# Estimates from a network trained on simulations for materials that may not exist (not simulated directly)

* a-La0.9Ca0.1O1.45/1L WSe2 interface: ML-r2SCAN with hybrid band edges (remark: a learned potential made the glass; this method failed a lab check) conduction-band offset ΔE_c (insulator minus the semiconductor) 3.07 eV
* Ba2SnO4(001)/monoclinic HfO2(111) heterojunction: ML-r2SCAN+rVV10 with HSE06 band edges ΔE_v (film relative to the substrate) 0.74 eV
* a-HfO2 with a CoMn overlayer, interfacial oxygen 7 nm⁻²: ML-r2SCAN meta-GGA (remark: a learned potential made the glass; this method failed a lab check) effective workfunction Φ_eff 4.95 eV
* CsAu(110)/AgTcO4(112) heterojunction: ML-r2SCAN+rVV10 with HSE06 band edges ΔE_v (film relative to the substrate) 2.28 eV